Formula, Functional, Remark, Result
"interface of Ga0.5Al0.5As with GaSb, pseudomorphic on InP(001)", ML-HSE06 + SOC, this method failed a lab check, valence band step from GaSb to Ga0.5Al0.5As -0.97 eV
"interface of In0.1875Al0.8125As with Si0.34375Ge0.65625, pseudomorphic on Al0.375Ga0.625As(001)", ML-HSE06 + SOC, this method failed a lab check, valence band step from Si0.34375Ge0.65625 to In0.1875Al0.8125As -0.74 eV
"interface of InAs0.75Sb0.25 with In0.1875Al0.8125P, pseudomorphic on InAs(110)", ML-HSE06 + SOC, this method failed a lab check, valence band step from In0.1875Al0.8125P to InAs0.75Sb0.25 0.71 eV
AlSb/Al0.125Ga0.875Sb on AlAs0.125Sb0.875(001), ML-HSE06 + SOC, this method failed a lab check, valence band step from Al0.125Ga0.875Sb to AlSb -0.40 eV
"interface of CdSe with Hg0.4375Cd0.5625Se, pseudomorphic on Cd0.3125Mg0.6875Se0.5Te0.5(001)", ML-HSE06 + SOC, this method failed a lab check, valence band step from Hg0.4375Cd0.5625Se to CdSe -0.22 eV
GaAs0.625P0.375/Al0.4375Ga0.5625As0.8125Sb0.1875 on In0.125Ga0.875P(110), ML-HSE06 + SOC, this method failed a lab check, valence band step from Al0.4375Ga0.5625As0.8125Sb0.1875 to GaAs0.625P0.375 -0.38 eV
"interface of Ge0.96875Sn0.03125 with Si0.09375Ge0.875Sn0.03125, pseudomorphic on Ge(110)", ML-HSE06 + SOC, this method failed a lab check, valence band step from Si0.09375Ge0.875Sn0.03125 to Ge0.96875Sn0.03125 0.09 eV
Ge/In0.25Al0.75P on Al0.125Ga0.875P(110), ML-HSE06 + SOC, this method failed a lab check, valence band step from In0.25Al0.75P to Ge 1.64 eV
Zn0.9375Cd0.0625S0.6875Te0.3125/GaAs on GaAs(110), ML-HSE06 + SOC, this method failed a lab check, valence band step from GaAs to Zn0.9375Cd0.0625S0.6875Te0.3125 -0.61 eV
"interface of In0.4375Ga0.5625As with Hg0.1875Cd0.5Mg0.3125S, pseudomorphic on GaAs0.375P0.625(110)", ML-HSE06 + SOC, this method failed a lab check, valence band step from Hg0.1875Cd0.5Mg0.3125S to In0.4375Ga0.5625As 1.65 eV
"interface of In0.8125Al0.1875As with Zn0.25Mg0.75Se0.75Te0.25, pseudomorphic on GaAs(110)", ML-HSE06 + SOC, this method failed a lab check, valence band step from Zn0.25Mg0.75Se0.75Te0.25 to In0.8125Al0.1875As 1.08 eV
"interface of In0.125Ga0.875As with Al0.6875Ga0.3125As, pseudomorphic on In0.0625Al0.9375As(001)", ML-HSE06 + SOC, this method failed a lab check, valence band step from Al0.6875Ga0.3125As to In0.125Ga0.875As 0.41 eV
"interface of In0.125Al0.25Ga0.625P0.125Sb0.875 with In0.6875Al0.125Ga0.1875As, pseudomorphic on InP(001)", ML-HSE06 + SOC, this method failed a lab check, valence band step from In0.6875Al0.125Ga0.1875As to In0.125Al0.25Ga0.625P0.125Sb0.875 0.70 eV
"interface of GaAs0.6875P0.3125 with Hg0.25Cd0.125Mg0.625S, pseudomorphic on Al0.9375Ga0.0625As(110)", ML-HSE06 + SOC, this method failed a lab check, valence band step from Hg0.25Cd0.125Mg0.625S to GaAs0.6875P0.3125 1.61 eV
"interface of InAs0.4375P0.5625 with InP, pseudomorphic on GaAs(001)", ML-HSE06 + SOC, this method failed a lab check, valence band step from InP to InAs0.4375P0.5625 0.32 eV
"interface of In0.125Al0.3125Ga0.5625As with Si0.75Ge0.25, pseudomorphic on Al0.5Ga0.5As(001)", ML-HSE06 + SOC, this method failed a lab check, valence band step from Si0.75Ge0.25 to In0.125Al0.3125Ga0.5625As -0.17 eV
"interface of AlAs0.3125Sb0.6875 with Hg0.25Mg0.75S, pseudomorphic on GaAs0.9375P0.0625(110)", ML-HSE06 + SOC, this method failed a lab check, valence band step from Hg0.25Mg0.75S to AlAs0.3125Sb0.6875 2.27 eV
Ge/Si0.53125Ge0.46875 on GaAs(110), ML-HSE06 + SOC, this method failed a lab check, valence band step from Si0.53125Ge0.46875 to Ge 0.35 eV
Hg0.25Cd0.6875Mg0.0625Te/In0.5Al0.125Ga0.375Sb on InSb(001), ML-HSE06 + SOC, this method failed a lab check, valence band step from In0.5Al0.125Ga0.375Sb to Hg0.25Cd0.6875Mg0.0625Te -0.58 eV
"interface of In0.4375Ga0.5625As with In0.3125Al0.375Ga0.3125As, pseudomorphic on InP(110)", ML-HSE06 + SOC, this method failed a lab check, valence band step from In0.3125Al0.375Ga0.3125As to In0.4375Ga0.5625As 0.15 eV
In0.25Al0.75As0.9375P0.0625/GaAs on Al0.5Ga0.5As(001), ML-HSE06 + SOC, this method failed a lab check, valence band step from GaAs to In0.25Al0.75As0.9375P0.0625 -0.36 eV
"interface of In0.4375Ga0.5625Sb with GaAs0.125Sb0.875, pseudomorphic on AlSb(001)", ML-HSE06 + SOC, this method failed a lab check, valence band step from GaAs0.125Sb0.875 to In0.4375Ga0.5625Sb 0.08 eV
"interface of Zn0.6875Mg0.3125Se with AlAs0.8125P0.1875, pseudomorphic on GaAs(001)", ML-HSE06 + SOC, this method failed a lab check, valence band step from AlAs0.8125P0.1875 to Zn0.6875Mg0.3125Se -0.64 eV
"interface of In0.6875Al0.3125As with GaAs0.9375Sb0.0625, pseudomorphic on GaAs0.375Sb0.625(001)", ML-HSE06 + SOC, this method failed a lab check, valence band step from GaAs0.9375Sb0.0625 to In0.6875Al0.3125As -0.40 eV
"interface of In0.5Al0.0625Ga0.4375As with In0.6875Ga0.3125As0.5625P0.4375, pseudomorphic on InP(110)", ML-HSE06 + SOC, this method failed a lab check, valence band step from In0.6875Ga0.3125As0.5625P0.4375 to In0.5Al0.0625Ga0.4375As 0.13 eV
Si0.75Ge0.25/Si0.5Ge0.5 on Si(001), ML-HSE06 + SOC, this method failed a lab check, valence band step from Si0.5Ge0.5 to Si0.75Ge0.25 -0.26 eV
"interface of In0.3125Ga0.6875As0.75Sb0.25 with ZnSe, pseudomorphic on ZnTe(001)", ML-HSE06 + SOC, this method failed a lab check, valence band step from ZnSe to In0.3125Ga0.6875As0.75Sb0.25 0.92 eV
"interface of In0.5625Ga0.4375As with Hg0.5625Zn0.4375S0.8125Te0.1875, pseudomorphic on GaAs(001)", ML-HSE06 + SOC, this method failed a lab check, valence band step from Hg0.5625Zn0.4375S0.8125Te0.1875 to In0.5625Ga0.4375As 0.62 eV
In0.3125Ga0.6875As/Al0.5Ga0.5As0.75Sb0.25 on In0.375Al0.625As(001), ML-HSE06 + SOC, this method failed a lab check, valence band step from Al0.5Ga0.5As0.75Sb0.25 to In0.3125Ga0.6875As 0.00 eV
"interface of Zn0.3125Mg0.6875Te with Zn0.125Cd0.875Te, pseudomorphic on MgTe(110)", ML-HSE06 + SOC, this method failed a lab check, valence band step from Zn0.125Cd0.875Te to Zn0.3125Mg0.6875Te -0.47 eV
"interface of Cd0.625Mg0.375Se with In0.25Al0.0625Ga0.6875As, pseudomorphic on InP(001)", ML-HSE06 + SOC, this method failed a lab check, valence band step from In0.25Al0.0625Ga0.6875As to Cd0.625Mg0.375Se -1.14 eV
In0.375Al0.625Sb/Al0.5625Ga0.4375As0.5Sb0.5 on AlAs0.25Sb0.75(001), ML-HSE06 + SOC, this method failed a lab check, valence band step from Al0.5625Ga0.4375As0.5Sb0.5 to In0.375Al0.625Sb 0.36 eV